tetragonal BaCu2GaGe in P4/nmm, tetragonal; ML-DFT-r2SCAN; free-carrier plasma frequency: 4.6 eV
hexagonal Cs3Cu4Ag2 in P6_3/mmc, hexagonal; ML-DFT-r2SCAN; free-carrier plasma frequency: 3.2 eV
tetragonal TaMgRhPt in I-4m2, tetragonal; ML-DFT-r2SCAN; free-carrier plasma frequency: 3.2 eV
Pb3NbS6 in R3; ML-DFT-r2SCAN; free-carrier plasma frequency: 1.5 eV
cubic Sc2RhZn in Fm-3m, cubic; ML-DFT-r2SCAN; free-carrier plasma frequency: 5.3 eV
orthorhombic Hf3PdAu2Ga2O in Amm2, orthorhombic; ML-DFT-r2SCAN; free-carrier plasma frequency: 2.8 eV
tetragonal Ti2NiRh2InAl2 in P-4m2, tetragonal; ML-DFT-r2SCAN; free-carrier plasma frequency: 2.7 eV
orthorhombic Co2Bi4Pd6Pt11 in Pmmn, orthorhombic; ML-DFT-r2SCAN; free-carrier plasma frequency: 2.9 eV